Estimated by a model fitted to DFT

## polar orthorhombic HfO2 [Pca21], first-neighbour pair formed by the F interstitial and one N atom in an interstitial position
estimated HSE06 results
remark: shallow levels aren't counted
E_C − ε(+3/+2): 5.21 eV

## 3C-SiC, interstitial W atom carrying total charge +6
ML-predicted r2SCAN results
migration energy: 3.7 eV